KCdSr<sub>2</sub>(BO<sub>3</sub>)<sub>2</sub>F (space group P-31c)
functional: ML-DFT (r2SCAN)
estimated E<sub>g</sub>: 3.8 eV

C<sub>2</sub>H<sub>2</sub>N<sub>4</sub>O<sub>3</sub> (space group P2<sub>1</sub>/c)
functional: ML-r2SCAN+rVV10
remark: without LO-TO splitting
top zone-centre optical mode: 3280 1/cm

Pu<sub>3</sub>Cr<sub>4</sub>Hg<sub>3</sub>AuO<sub>22</sub> (space group C2/c)
functional: ML-hybrid DFT (HSE06)
estimated E<sub>g</sub>: 2.2 eV

Si<sub>5</sub>TcO<sub>12</sub> (space group P-42<sub>1</sub>m), (110) slab
functional: ML-DFT (r2SCAN)
ionization potential: 6.4 eV

lead titanate/BiAl0.25Sc0.75O3 heterostructure grown on La0.5Bi0.5Al0.5Sc0.5O3(001)
functional: an ML model of a dielectric-dependent hybrid + spin-orbit coupling
remark: this method failed a lab check
valence band offset of the first layer with respect to the second layer: 0.2 eV

CaY2HfSe6 (space group R-3m), Si on Y's site, in the growth that favours it most
functional: ML-r2SCAN+rVV10 with HSE06 band edges
remark: further charges may be stable
formation energy (E<sub>F</sub> = E<sub>g</sub>/2): 1.1 eV

V<sub>3</sub>MoPd<sub>2</sub> intermetallic (space group Cmmm), (131) slab
functional: ML-DFT (r2SCAN)
meta-GGA (r2SCAN) adsorption energy for *H: -1.0 eV

H<sub>14</sub>C<sub>2</sub>Se<sub>4</sub>NClO (space group P2<sub>1</sub>)
functional: ML-DFT (r2SCAN)
G: 5 GPa

Sc(OH)3 (space group R-3), carriers: electrons
functional: ML-HSE06 with spin-orbit coupling where it matters
electron effective mass m*: 2.5 m_0

BiOI monolayer supported on Ta(111)
functional: ML-r2SCAN+rVV10
W<sub>ad</sub> (unrelaxed): 1.0 J/m²

BeCl2 (space group Ibam), Al on Be's site
functional: ML-r2SCAN+rVV10 with HSE06 band edges
remark: further charges may be stable
E(-/0) - E<sub>VBM</sub>: 5.6 eV

BL MgIn<sub>2</sub>Se<sub>4</sub>
functional: ML-r2SCAN+rVV10
remark: this method failed a lab check
work of adhesion: 0.26 J/m²

Sr<sub>5</sub>Ge<sub>3</sub>/4H-SiC(000-1) interface
functional: ML-DFT (r2SCAN)
interfacial energy γ: 1.6 J/m²

Ce2Ru2Tl (space group Cmmm), neutral Tl vacancy, Tl-rich
functional: ML-DFT (r2SCAN)
defect formation energy: 1.7 eV

LaPt5 on InAlAs2(001)
functional: ML-r2SCAN with HSE06 band edges
remark: this method failed a lab check
electron injection barrier: 0.6 eV

R-3m Bi2Se3(0001) on I-42d AgGaS2(101)
functional: ML-r2SCAN+rVV10 with HSE06 band edges
valence band offset of the film with respect to the substrate: 0.0 eV

crystalline AuW on amorphous HfO2
functional: ML-DFT (r2SCAN)
remark: a learned potential made the glass
W<sub>sep</sub> (unrelaxed): 2.2 J/m²

MgB<sub>2</sub>S<sub>4</sub>O<sub>16</sub> (space group C2/c)
functional: ML-DFT (r2SCAN)
hole effective mass: 16 m_0

ordered Ba<sub>0.8</sub>Sr<sub>0.2</sub>I<sub>2</sub> (space group I4/m)
functional: ML-r2SCAN+rVV10
estimated E<sub>g</sub>: 3.9 eV

palladium lead silicide (Pd<sub>5</sub>PbSi) (space group P4/mmm), (111) slab
functional: ML-DFT (r2SCAN)
E<sub>vac</sub> − E<sub>F</sub>: 4.6 eV

HfPo<sub>7</sub>O<sub>16</sub> (space group C2/c)
functional: ML-DFT (r2SCAN)
remark: without LO-TO splitting
top zone-centre optical mode: 722 1/cm

Zn<sub>2</sub>NI (space group Fd-3m)
functional: ML-GW (G0W0 from r2SCAN)
estimated E<sub>g</sub>: 2.8 eV

amorphous SiO2/HfO2 with an oxide layer of 75% La and 25% Gd
functional: ML-DFT (r2SCAN)
remark: a learned potential made the glass; this method failed a lab check; the HfO2 is largely crystalline
ΔV<sub>th</sub>: -0.61 V

Tl2SnSe3 (space group Pnma)
functional: ML-r2SCAN+rVV10
estimated E<sub>g</sub>: 0.9 eV